Calculated results with some random noise added

Within approximate HSE06, the nearest-neighbour pair of the La_Hf substitutional defect and a vacant O site in polar orthorhombic HfO2 is found to have an equilibrium binding energy at mid-gap of 1.42 eV.